Learned estimates of DFT results.

[ML-r²SCAN] Ca₂In₂O₅ in No. 123: predicted band gap = 0.81 eV
[ML-r²SCAN] Pt₃Tc on top of a-HfO₂ (remark: a learned potential made the glass; this method failed a lab check): effective work function = 4.83 eV
[ML-r²SCAN] V7MnGa4N4 in P63mc: shear modulus = 114 GPa
[ML-r²SCAN] Ba₆ZrO₈ in No. 225: static permittivity = 26.6
[ML-r2SCAN with HSE06 band edges] CaPb₃–Si (110) interface, with interfacial Pt (remark: this method failed a lab check): electron barrier = 0.69 eV
[ML-r2SCAN+rVV10] AgSn₆Sb₂Te₁₀ in No. 47, neutral Te vacancy (VTe), Te-rich: defect formation energy = 1.14 eV
[ML-r2SCAN+rVV10] Y₂SiO₅ (11-1) with a CuS₂ (110) overlayer (remark: this method failed a lab check): work of separation = 0.76 J/m²
[ML-r²SCAN] Al₁₀Zr₂O₁₉ in No. 58: electronic permittivity = 3.07